Neural-network predictions for real and hypothetical materials (not first-principles results).

1. Hf<sub>36</sub>CoSi<sub>17</sub>C<sub>18</sub> (Amm2, No. 38): ML-DFT (r2SCAN) estimated VBM–CBM gap 0.0 eV